Machine-learning estimates, not calculations

## hexagonal MnSb(10-10) grown on face-centered cubic Pt(100)
estimated r2SCAN+rVV10 results
W_sep: 3.39 J m-2